Within ML-DFT-r2SCAN, a-Ni-B (49 at.% B, balance Ni) (remark: a learned potential made the glass) is found to have an E<sub>form</sub> of -0.10 eV per atom.
amorphous Ga40Sn38In22 oxide was studied in ML-r2SCAN+rVV10 (remark: a learned potential made the glass), where its E<sub>form</sub> equals -1.85 eV per atom.
Within ML-r2SCAN+rVV10, amorphous Si60C40 oxide (remark: a learned potential made the glass) is found to have an E<sub>form</sub> of -2.70 eV per atom.
a-Si-Al-Sr-O (cation ratio Si:Al:Sr = 81:13:6) was studied in ML-r2SCAN+rVV10 (remark: a learned potential made the glass), where its E<sub>form</sub> equals -3.03 eV per atom.
Within ML-DFT-r2SCAN, amorphous Co87B4Zr9 (remark: a learned potential made the glass) is found to have an E<sub>form</sub> of 0.04 eV per atom.
amorphous Al79Ge15La6 oxide was studied in ML-r2SCAN+rVV10 (remark: a learned potential made the glass), where its E<sub>form</sub> equals -3.01 eV per atom.
Within ML-r2SCAN+rVV10, amorphous zinc silicon titanium oxide (Zn<sub>0.71</sub>Si<sub>0.21</sub>Ti<sub>0.08</sub>O<sub>1.29</sub>) (remark: a learned potential made the glass) is found to have an E<sub>form</sub> of -2.12 eV per atom.
amorphous silicon yttrium oxide (Si<sub>0.54</sub>Y<sub>0.46</sub>O<sub>1.77</sub>) was studied in ML-r2SCAN+rVV10 (remark: a learned potential made the glass), where its E<sub>form</sub> equals -3.40 eV per atom.
Fe-Nb-B metallic glass (20 at.% Nb and 15 at.% B, balance Fe) was studied in ML-DFT-r2SCAN (remark: a learned potential made the glass), where its E<sub>form</sub> equals 0.05 eV per atom.
Within ML-r2SCAN+rVV10, amorphous Hf62Zn27Ga11 oxide (remark: a learned potential made the glass) is found to have an E<sub>form</sub> of -3.10 eV per atom.
a-As-La-S (37 at.% La and 13 at.% S, balance As) was studied in ML-r2SCAN+rVV10 (remark: a learned potential made the glass), where its E<sub>form</sub> equals -1.34 eV per atom.
a-Se-Ge-Ni-As (15 at.% Ge, 12 at.% Ni and 8 at.% As, balance Se) was studied in ML-r2SCAN+rVV10 (remark: a learned potential made the glass), where its E<sub>form</sub> equals -0.19 eV per atom.
Within ML-r2SCAN+rVV10, a-P-Zn-O (cation ratio P:Zn = 85:15) (remark: a learned potential made the glass) is found to have an E<sub>form</sub> of -2.24 eV per atom.
Within ML-r2SCAN+rVV10, amorphous B53Fe24Zn17Al6 oxide (remark: a learned potential made the glass) is found to have an E<sub>form</sub> of -2.34 eV per atom.
Zr–Hf–La–O–N glass (18.8 at.% Zr, 11.3 at.% Hf, 9 at.% La, 35.3 at.% O and 25.6 at.% N) was studied in ML-r2SCAN+rVV10 (remark: a learned potential made the glass), where its E<sub>form</sub> equals -2.82 eV per atom.
Within ML-r2SCAN+rVV10, amorphous Ag12P12Te76 (remark: a learned potential made the glass) is found to have an E<sub>form</sub> of 0.13 eV per atom.
Within ML-r2SCAN+rVV10, a-Zr-Si-N-Ni (26 at.% Si, 24 at.% N and 23 at.% Ni, balance Zr, 2.320 g/cm3) (remark: a learned potential made the glass) is found to have an E<sub>form</sub> of -0.92 eV per atom.
Within ML-r2SCAN+rVV10, amorphous bismuth silicon germanium oxide (Bi<sub>0.58</sub>Si<sub>0.32</sub>Ge<sub>0.1</sub>O<sub>1.71</sub>) (remark: a learned potential made the glass) is found to have an E<sub>form</sub> of -1.96 eV per atom.
Within ML-r2SCAN+rVV10, amorphous indium zinc zirconium oxide (In<sub>0.53</sub>Zn<sub>0.39</sub>Zr<sub>0.08</sub>O<sub>1.345</sub>) (remark: a learned potential made the glass) is found to have an E<sub>form</sub> of -1.88 eV per atom.
Within ML-r2SCAN+rVV10, amorphous phosphorus bismuth oxide (P<sub>0.73</sub>Bi<sub>0.27</sub>O<sub>2.23</sub>) (remark: a learned potential made the glass) is found to have an E<sub>form</sub> of -2.07 eV per atom.
amorphous tungsten zirconium zinc oxide (W<sub>0.49</sub>Zr<sub>0.42</sub>Zn<sub>0.09</sub>O<sub>2.4</sub>) was studied in ML-r2SCAN+rVV10 (remark: a learned potential made the glass), where its E<sub>form</sub> equals -2.74 eV per atom.
amorphous zirconium bismuth oxide (Zr<sub>0.67</sub>Bi<sub>0.33</sub>O<sub>1.835</sub>) was studied in ML-r2SCAN+rVV10 (remark: a learned potential made the glass), where its E<sub>form</sub> equals -2.97 eV per atom.
Within ML-r2SCAN+rVV10, amorphous hafnium silicon tungsten oxide (Hf<sub>0.74</sub>Si<sub>0.17</sub>W<sub>0.09</sub>O<sub>2.09</sub>) (remark: a learned potential made the glass) is found to have an E<sub>form</sub> of -3.39 eV per atom.
Within ML-r2SCAN+rVV10, a-S-Ti-Sb-Se (27 at.% Ti, 19 at.% Sb and 14 at.% Se, balance S) (remark: a learned potential made the glass) is found to have an E<sub>form</sub> of -0.82 eV per atom.
Within ML-r2SCAN+rVV10, a-Zr<sub>23.3</sub>Y<sub>10.8</sub>Hf<sub>6</sub>O<sub>29.9</sub>N<sub>29.9</sub> (remark: a learned potential made the glass) is found to have an E<sub>form</sub> of -2.68 eV per atom.
a-Sb-La-Te (33 at.% La and 24 at.% Te, balance Sb) was studied in ML-r2SCAN+rVV10 (remark: a learned potential made the glass), where its E<sub>form</sub> equals -0.90 eV per atom.
Within ML-r2SCAN+rVV10, amorphous indium gallium germanium oxide (In<sub>0.63</sub>Ga<sub>0.29</sub>Ge<sub>0.08</sub>O<sub>1.54</sub>) (remark: a learned potential made the glass) is found to have an E<sub>form</sub> of -1.84 eV per atom.
amorphous Co78Ni14Ta8 was studied in ML-DFT-r2SCAN (remark: a learned potential made the glass), where its E<sub>form</sub> equals 0.08 eV per atom.
Within ML-r2SCAN+rVV10, amorphous Hf65Zr21Ti9Sr5 oxide (remark: a learned potential made the glass) is found to have an E<sub>form</sub> of -3.67 eV per atom.
Zn–Si–O glass (23 at.% Zn, 18 at.% Si and 59 at.% O) was studied in ML-r2SCAN+rVV10 (remark: a learned potential made the glass), where its E<sub>form</sub> equals -2.32 eV per atom.
Within ML-r2SCAN+rVV10, a-Hf-Se-La (23 at.% Se and 13 at.% La, balance Hf) (remark: a learned potential made the glass) is found to have an E<sub>form</sub> of -0.62 eV per atom.
amorphous Si72K28 oxide was studied in ML-r2SCAN+rVV10 (remark: a learned potential made the glass), where its E<sub>form</sub> equals -2.86 eV per atom.